| Formula | Space group | Case | Method | Remark | Result |
|---|---|---|---|---|---|
| Sn3MoF9 | Cc | (010) surface | ML-r2SCAN+U+rVV10 | - | E_vac − E_VBM 5.98 eV |
| PbO | P4/nmm | C on O's site, in the growth that favours it most | ML-r2SCAN+rVV10 with HSE06 band edges | further charges may be stable | defect formation energy at mid-gap 4.68 eV |